Estimates, from a fitted model

Columns: ML-estimated bulk modulus [GPa]; ML-estimated melting temperature [K]
KNiH3, 44.8 820
Na2PdBr4O8, 23.4 560
Ba₉NiAg₆SeS₁₂, 46.3 1500
Ba₀.₉₂Ni₄Sb₄.₀₁Ge₇.₉₉, 97 1000
V1.4Fe0.6O3, 157 1700
Sc₂Ir₂O₇, 222 1900
Mo₁.₉Pr₀.₁Ga₂C, 142 1500
Ni3B4 [Immm], 240 1600